Estimated by a model fitted to DFT

Formula; Space group; System; Theory; Binding energy (positive if they attract) (Cu_i(+2) + N_i(+1) → Cu_i–N_i(+3)) [eV]
monoclinic HfO2; P21/c; interstitial Cu next to interstitial N; estimated HSE06; -0.03